ML estimates.

SnIn2ThO6 (R3, No. 146), O vacancy migration, ion charge: -2, path: the easiest; ML-HSE06 on a learned potential's paths; migration barrier 0.7 eV